Surrogate-model predictions for materials that may not exist (not simulated directly):

polar orthorhombic hafnia-structured ZrO2(110)/Cu(111) interface | ML-r2SCAN+rVV10 (remark: this method failed a lab check) | work of separation: 1.30 J/m²
La(100) (Fm-3m)/SrZrO3(010) (Pnma) | ML-r2SCAN+rVV10 with HSE06 band edges (remark: this method failed a lab check) | electron barrier: 0.53 eV
Ge2SnTe6 (No. 122) | ML-r2SCAN+rVV10 | formation energy: -0.05 eV/atom
LaAlO3(11−20)/Tl(0001) interface | ML-r2SCAN+rVV10 with HSE06 band edges | electron barrier: 1.27 eV
Li6Cr2Cu3Ni4Pd3Se20 (No. 123) | ML-DFT-HSE06 | predicted band gap: 0.00 eV
amorphous As27Sb9S64 | an ML model of a learned potential | density: 3.13 g/cm³
Hg0.5625Zn0.4375S/GaAs0.5625Sb0.4375 on GaAs(001) | ML-HSE06+SOC (remark: this method failed a lab check) | hole barrier from the first layer into the second: -1.43 eV
Co2InGe (No. 123) | ML-DFT-r2SCAN | resistivity at 300 K: 12.5 μΩ cm
CaSe (Fm-3m), C on Se's site | ML-r2SCAN+rVV10 with HSE06 band edges (remark: further charges may be stable) | transition level above valence band (0/-1): 1.68 eV
Co4O6F (P-43m), (110) surface | ML-r2SCAN+rVV10 | surface energy: 1.13 J/m2
FeAl2Si (No. 194) | ML-DFT-r2SCAN | plasma frequency: 3.39 eV
AlCr4S8 (No. 216) | ML-DFT-r2SCAN | shear modulus: 33.8 GPa